According to ML-r2SCAN+rVV10 with HSE06 band edges, a film of columbite CaNb2O6(010) on orthorhombic CoAsS(010) has an E_c(CaNb2O6) - E_c(CoAsS) of 0.8 eV.

According to ML-r2SCAN+rVV10 with HSE06 band edges, a film of tetragonal La2O2Te(101) on tetragonal CaO2(001) has an E_c(La2O2Te) - E_c(CaO2) of 0.1 eV.